ML estimates for possibly hypothetical materials

Within ML-HSE, melt-quenched amorphous GaGeSbS (atomic ratio Ga:Ge:Sb:S = 24:6:7:63) (remark: a learned potential made the glass) is found to have an estimated band gap Eg excluding band-tail states of 2.70 eV.
amorphous As80Sr20 oxide was studied in ML-r²SCAN (remark: a learned potential made the glass), where its estimated band gap Eg including band-tail states equals 3.20 eV.
Within ML-r²SCAN, melt-quenched amorphous Si–Al–La–O (14.5 at.% Si, 11.9 at.% Al, 10.8 at.% La and 62.9 at.% O) (remark: a learned potential made the glass) is found to have an estimated band gap Eg including band-tail states of 4.39 eV.
Within ML-HSE, amorphous As19Tm16Si18S39Se8 (remark: a learned potential made the glass) is found to have an estimated band gap Eg excluding band-tail states of 2.81 eV.
Within ML-r2SCAN+D3, amorphous Sb14Ge23Te57S6 (remark: a learned potential made the glass) is found to have an estimated band gap Eg excluding band-tail states of 0.98 eV.
amorphous Ti47Si40Mg13 oxide was studied in ML-HSE (remark: a learned potential made the glass), where its estimated band gap Eg including band-tail states equals 4.27 eV.
Within ML-r²SCAN, amorphous Si87Ti13 oxynitride with 32% N (remark: a learned potential made the glass) is found to have an estimated band gap Eg including band-tail states of 2.01 eV.
melt-quenched amorphous GaSiTe (atomic ratio Ga:Si:Te = 3:55:42) was studied in ML-r2SCAN+D3 (remark: a learned potential made the glass), where its estimated band gap Eg excluding band-tail states equals 1.33 eV.
amorphous Si48Sr32Ta20 oxynitride with 23% N was studied in ML-r²SCAN (remark: a learned potential made the glass), where its estimated band gap Eg including band-tail states equals 3.03 eV.
Within ML-HSE, melt-quenched amorphous Si–Mg–O (24 at.% Si, 14.1 at.% Mg and 62 at.% O) (remark: a learned potential made the glass) is found to have an estimated band gap Eg including band-tail states of 5.49 eV.
Within ML-r²SCAN, melt-quenched amorphous La–Si–Y–Sc–O (19.5 at.% La, 12.4 at.% Si, 4.1 at.% Y, 1.5 at.% Sc and 62.5 at.% O) (remark: a learned potential made the glass) is found to have an estimated band gap Eg including band-tail states of 4.39 eV.
melt-quenched amorphous GeAsSeS (atomic ratio Ge:As:Se:S = 38:15:7:40) was studied in ML-r2SCAN+D3 (remark: a learned potential made the glass), where its estimated band gap Eg excluding band-tail states equals 1.63 eV.
Within ML-r²SCAN, melt-quenched amorphous La–Si–Al–O–N (29.4 at.% La, 6 at.% Si, 4.4 at.% Al, 55.4 at.% O and 4.8 at.% N) (remark: a learned potential made the glass) is found to have an estimated band gap Eg including band-tail states of 3.40 eV.
melt-quenched amorphous Si–Al–Ta–O (21.8 at.% Si, 6.7 at.% Al, 5 at.% Ta and 66.4 at.% O) was studied in ML-HSE (remark: a learned potential made the glass), where its estimated band gap Eg including band-tail states equals 5.07 eV.
amorphous Si45Al36Mg16Sc3 oxide was studied in ML-r²SCAN (remark: a learned potential made the glass), where its estimated band gap Eg including band-tail states equals 4.37 eV.
Within ML-r2SCAN+D3, melt-quenched amorphous SbTe (atomic ratio Sb:Te = 32:68) (remark: a learned potential made the glass) is found to have an estimated band gap Eg excluding band-tail states of 0.88 eV.
Within ML-r2SCAN+D3, melt-quenched amorphous GaGeAsTe (atomic ratio Ga:Ge:As:Te = 4:5:4:87) (remark: a learned potential made the glass) is found to have an estimated band gap Eg excluding band-tail states of 0.87 eV.
Within ML-HSE, melt-quenched amorphous GeSiSbSe (atomic ratio Ge:Si:Sb:Se = 33:10:13:44) (remark: a learned potential made the glass) is found to have an estimated band gap Eg excluding band-tail states of 1.70 eV.
melt-quenched amorphous Al–Si–O–N (23.9 at.% Al, 15.3 at.% Si, 49.2 at.% O and 11.5 at.% N) was studied in ML-r²SCAN (remark: a learned potential made the glass), where its estimated band gap Eg including band-tail states equals 3.57 eV.
Within ML-r2SCAN+D3, amorphous Sb13Te55Se32 (remark: a learned potential made the glass) is found to have an estimated band gap Eg excluding band-tail states of 0.93 eV.
amorphous Si24Sb10Se66 was studied in ML-HSE (remark: a learned potential made the glass), where its estimated band gap Eg excluding band-tail states equals 2.67 eV.
Within ML-r²SCAN, melt-quenched amorphous Ge–Ta–O (29.5 at.% Ge, 3.3 at.% Ta and 67.2 at.% O) (remark: a learned potential made the glass) is found to have an estimated band gap Eg including band-tail states of 3.87 eV.
amorphous As40Ga13S47 was studied in ML-r2SCAN+D3 (remark: a learned potential made the glass), where its estimated band gap Eg excluding band-tail states equals 1.66 eV.
Within ML-HSE, melt-quenched amorphous Si–Sr–Mg–O–N (29.2 at.% Si, 9 at.% Sr, 2.9 at.% Mg, 35.9 at.% O and 23 at.% N) (remark: a learned potential made the glass) is found to have an estimated band gap Eg including band-tail states of 4.24 eV.